Estimated by a model fitted to DFT

formula  theory  remark  work of separation [J/m²]
film of hexagonal C(0001) on orthorhombic Cu$_2$SnTe$_3$(101)  ML-estimated r2SCAN+rVV10  -  0.2
film of hexagonal YGa$_2$(10-11) on L12 CuAu$_3$(110)  ML-estimated r2SCAN+rVV10  -  2.7
film of bcc Nb(100) on marcasite-type NiSb$_2$(101)  ML-estimated r2SCAN+rVV10  -  2.9
Fm-3m Rh(111) on R-3 CaSnO3(0001)  ML-estimated r2SCAN+rVV10  this method failed a lab check: work of separation  0.9
film of cubic YPd$_3$(110) on hexagonal LaCu$_2$(10-10)  ML-estimated r2SCAN+rVV10  -  3.4
Fm-3m Pd(110) on P-3m1 SnSe2(0001)  ML-estimated r2SCAN+rVV10  this method failed a lab check: work of separation  2
film of orthorhombic CsPbBr$_3$(010) on orthorhombic OsP$_2$(101)  ML-estimated r2SCAN+rVV10  -  0.7
film of hexagonal YCu$_5$(10-10) on fcc Au(110)  ML-estimated r2SCAN+rVV10  -  3.3
AgMg(110) on BaF$_2$(111)  ML-estimated r2SCAN+rVV10  this method failed a lab check: a work of adhesion's change between two substrates  0.5
film of cubic Ir$_3$Ge$_7$(110) on tetragonal Cu$_2$HgSiTe$_4$(110)  ML-estimated r2SCAN+rVV10  this method failed a lab check: work of separation  1.3
Pmmn Cu3Sn(021) on P63/mcm Zr5Al3C(10-10)  ML-estimated r2SCAN+rVV10  -  2.8
Pm-3m SrMg(111) on Pm-3m TiRu(110)  ML-estimated r2SCAN+rVV10  -  2.3
Fm-3m CsF(100) on I4/mmm Ba4As2O(001)  ML-estimated r2SCAN+rVV10  -  0.5
film of C49 ZrSi$_2$(001) on cubic Fe$_4$N(100)  ML-estimated r2SCAN+rVV10  -  3.9
Fm-3m HfN(100) on P63/mmc Hf(0001)  ML-estimated r2SCAN+rVV10  -  3
film of CrB-type TaB(010) on hexagonal CuScO$_2$(10-10)  ML-estimated r2SCAN+rVV10  this method failed a lab check: work of separation  2.8
film of tetragonal Nb$_3$Si$_2$(110) on tetragonal W$_5$Si$_3$(101)  ML-estimated r2SCAN+rVV10  -  5.1
film of cubic Ca(100) on tetragonal Ta$_2$Si(211)  ML-estimated r2SCAN+rVV10  -  2.2
P63/mmc Hf2S(10-12) on R-3m PtCoO2(01-12)  ML-estimated r2SCAN+rVV10  -  4
Imm2 Cu2SnTe3(101) on Fm-3m PbS(111)  ML-estimated r2SCAN+rVV10  this method failed a lab check: work of separation  0.4
film of α-Pt$_2$Si(100) on cubic ZnGa$_2$O$_4$(100)  ML-estimated r2SCAN+rVV10  this method failed a lab check: work of separation  1.7
film of cubic SrHg(100) on rhombohedral La$_4$Ti$_3$O$_{12}$(0001)  ML-estimated r2SCAN+rVV10  this method failed a lab check: work of separation  1.2
TiAl(101) on ZnF$_2$(110)  ML-estimated r2SCAN+rVV10  this method failed a lab check: a work of adhesion's change between two substrates  1.2
film of cubic GeTe(110) on orthorhombic LaYO$_3$(001)  ML-estimated r2SCAN+rVV10  -  1.1
film of cubic PtSn$_2$(110) on fcc Cu(100)  ML-estimated r2SCAN+rVV10  -  2.3
film of rhombohedral CdCl$_2$(0001) on β-Lu$_2$Si$_2$O$_7$(110)  ML-estimated r2SCAN+rVV10  -  0.3
film of C49 ZrSi$_2$(001) on tetragonal MoO$_2$(100)  ML-estimated r2SCAN+rVV10  -  1.8
film of α-Ti$_3$SiC$_2$(0001) on hexagonal LaCu$_2$(0001)  ML-estimated r2SCAN+rVV10  -  3.7
Fd-3m CoCr2O4(100) on Fd-3m ZnGa2O4(100)  ML-estimated r2SCAN+rVV10  -  5.1
film of hexagonal NbAu$_2$(10-10) on orthorhombic Cu$_3$Sn(100)  ML-estimated r2SCAN+rVV10  -  3.5
film of cubic MgPd(110) on monoclinic As$_2$Se$_3$(010)  ML-estimated r2SCAN+rVV10  this method failed a lab check: work of separation  1
I4/mcm Mo5Si3(110) on I4/mmm Pt2Si(101)  ML-estimated r2SCAN+rVV10  -  3.5